Estimated by a model fitted to DFT

Task: estimate the surrogate DFT-r2SCAN result for As_{i} migration in polar orthorhombic hafnium(IV) oxide (q = +1).
Answer: migration barrier 1.28 eV

Q: What does ML-predicted DFT-HSE06 give for Ga_{C}-I_{Si} in 4H-carborundum?
A: The association energy for (Ga_{C}–I_{Si})²⁺ from Ga_{C}⁻ + I_{Si}³⁺ (energy released on pairing) is 2.44 eV.